Machine-learning estimates, not calculations

ML-HSE06 predicts that Li at an interstitial site directly beside Sn substituting for Ga in monoclinic Ga2O3 (remark: shallow levels aren't counted) has a ε(+2/0) referenced to the valence band edge of 4.13 eV.
ML-predicted HSE06 gives F on the C sublattice directly beside the Mg_Si substitutional defect in 4H-SiC in P63mc (remark: shallow levels aren't counted) a transition level above valence band (0/-1) of 1.88 eV.